Estimated by a model fitted to DFT

Q: What does ML-estimated DFT-HSE06 give for P on Hf's site next to interstitial H in HfO2 (Pca21)?
A: The Eb (neutral defects, positive means attraction) is 3.75 eV.